The following values are all machine-learning estimates of the named functional's results, rather than calculations or measurements. Some random noise has been added.

Within the surrogate r2SCAN approximation, the best-site segregation energy (interface minus semiconductor interior) for the trimolybdenum silicide/germanium(111) interface with one boron atom in place of a host Ge atom (remark: an idealized interface) takes the value -0.8 eV.
Surrogate r2SCAN solute segregation energy (energy with the dopant at its preferred interface site less that with it in the semiconductor) for strontium on silicon(111) with a single phosphorus atom replacing Si at the interface (remark: an idealized interface): -1.7 eV.
Result for one vanadium atom in an interstitial position where ZrGa meets silicon(110) (remark: an idealized interface), surrogate r2SCAN level, dopant segregation energy (positive if the dopant prefers the semiconductor interior to every interface site): -2.0 eV.
Density functional theory with surrogate r2SCAN puts the segregation energy for Mo3Ge on germanium(110) with boron occupying one Ge site at the interface (remark: an idealized interface) at -0.5 eV.
For a substitutional phosphorus atom at the interface of zirconium digermanide on SiGe(100) (remark: an idealized interface), we find the surrogate r2SCAN bulk-to-interface transfer energy (dopant energy at the best interface site minus that in the semiconductor) to be about -0.27 eV.
Density functional theory with surrogate r2SCAN puts the best-site segregation energy for tin on silicon(111) with an extra tungsten atom between lattice sites at the interface (remark: an idealized interface) at about -1.1 eV.
Method: surrogate r2SCAN; property: interface segregation energy (referenced to the dopant inside the semiconductor, negative if the best interface site attracts it); structure: interstitial gold at the silicon(111) face beneath a layer of zirconium monogermanide (remark: an idealized interface); value: about -2.2 eV.
Surrogate r2SCAN predicts the segregation energy (best interface site versus semiconductor bulk, negative values favour pile-up) for one nickel atom in an interstitial position sitting between the Sc0.9Hf0.1O1.55 film and the silicon(100) surface (remark: an idealized interface; a learned potential made the glass) to be 0.2 eV.
If you need the segregation energy (negative when the best interface site is more stable than a site inside the semiconductor) for the silver interstitial at the interface that germanium(111) forms with tantalum (remark: an idealized interface), surrogate r2SCAN gives -0.9 eV.
The surrogate r2SCAN functional places the best-site segregation energy (interface minus semiconductor interior) for an interstitial tungsten atom at the scandium tantalate/SiGe(100) interface (remark: an idealized interface; a learned potential made the glass) at about 0.0 eV.
The surrogate r2SCAN functional places the best-site segregation energy for the Ge_Si substitutional defect located at the silicon(100)/lanthanum hexaboride boundary (remark: an idealized interface) at -0.21 eV.
Estimated best-site segregation energy for trimolybdenum silicide on germanium(100) with fluorine at an interstitial site at the interface (remark: an idealized interface) (surrogate r2SCAN): -1.6 eV.
As for an interstitial niobium atom at the buried interface of tantalum diboride-covered SiGe(110) (remark: an idealized interface), the segregation energy (minimum dopant energy over interface sites minus its energy within the semiconductor) with surrogate r2SCAN comes out at -2.6 eV.
